Properties predicted by machine learning for real and hypothetical materials (not simulated directly).

ML-r²SCAN run on crystalline IrZn on a-ZrO2, with 4.5 O/nm² at the interface (remark: a learned potential made the glass) finished: unrelaxed work of adhesion = 2.56 J/m2
ML-r2SCAN with HSE06's shift run on amorphous W-doped BaO (17 cation % W) (remark: a learned potential made the glass; this method failed a lab check) finished: predicted Tauc gap = 4.03 eV
ML-r2SCAN+rVV10 run on Fe2GeTe2As3S (space group #6) finished: predicted electronic band gap = 0.00 eV
ML-r2SCAN+rVV10 run on Fm-3m NaCl(100) on Pnnm In4Se3(010) (remark: this method failed a lab check) finished: ideal work of separation = 0.15 J/m2